Estimates from a network trained on simulations for known or invented materials (not calculations)

formula; symmetry; theory; electron effective mass m* [m₀]
KScPo2; P-1; ML-r2SCAN+rVV10; 0.85
C14H10Li2O6; P2_1/c, monoclinic; ML-r2SCAN+rVV10; 5.1
BaSnSeS; P21/c; ML-r2SCAN+rVV10; 0.49
B2 K2 O10 Te1 Y2; P2_1/c, monoclinic; ML-r²SCAN; 0.78
LiCu2FeAl2O6; R-3m; ML-r2SCAN+U; 6.5
Na3SnCo2Te6; C2; ML-r2SCAN+U; 1.65
Ca1 N2 S1; Pna2_1, orthorhombic; ML-r²SCAN; 1.34
C6H16Br4Cu2P2; Cm, monoclinic; ML-r2SCAN+rVV10; 0.90
Ge1 O5 Te1; P2_12_12_1, orthorhombic; ML-r²SCAN; 0.42
K3GdBr3Cl3; P4/mbm; ML-r2SCAN+rVV10; 42
C18H12RuN2O4; P-1, triclinic; ML-r2SCAN+rVV10; 6.9
Al3 Ba4 Nb3 O18 Sr2; I4_1md, tetragonal; ML-r²SCAN; 0.96
Br8 Fe2 In1; Cm, monoclinic; ML-r2SCAN+U+rVV10; 16.0
Ag1 Cl3 I3 Mg1 Y1; I4/mmm, tetragonal; ML-r2SCAN+U+rVV10; 0.93
Ba2 O6 Ta1 Tl1; I4/m, tetragonal; ML-r²SCAN; 0.47
Cr1 N1 O9 Rb1 U1; P2_1/c, monoclinic; ML-r²SCAN; 21.3
Bi1 I1 O12 Zn6; R-3, rhombohedral; ML-r2SCAN+rVV10; 0.32
Ir1 Sb1 Se4; P2_1/c, monoclinic; ML-r2SCAN+rVV10; 0.48
ordered CaTe0.75S0.25; P2/c, monoclinic; ML-r2SCAN+rVV10; 0.41
La1 Na2 Te4 Y1; I-4m2, tetragonal; ML-r²SCAN; 0.48
Ca2GePb2Se5; I-42d; ML-r2SCAN, over all directions; 0.30
Cs1 Rb1 Se4 Te1; Cm, monoclinic; ML-r2SCAN+rVV10; 0.43
Lu1 O4 Ta1; P2/c, monoclinic; ML-r²SCAN; 2.17
ScGaF6; P-31c; ML-r²SCAN; 11.2
Na4MgMnV8O24; R3; ML-r2SCAN+U; 9.8
Mg(BrS3)2·6H2O; P2_1/c, monoclinic; ML-r2SCAN+rVV10; 2.76
Fe1 O5 Sc1 Ta1; Cmc2_1, orthorhombic; ML-r2SCAN+U; 2.52
Er1 Te4 Tl2 Y1; R-3m, rhombohedral; ML-r2SCAN+rVV10; 0.68
CsPH2S2; C2/c; ML-r²SCAN; 0.89
Pu2 Rb3 Se6 U1; R3m, rhombohedral; ML-r2SCAN+rVV10; 8.7
Np1 Rb3 Se6 Sr2; C2/m, monoclinic; ML-r2SCAN+rVV10; 4.5
Sr2PdSbO6; C2/m; ML-r²SCAN; 3.2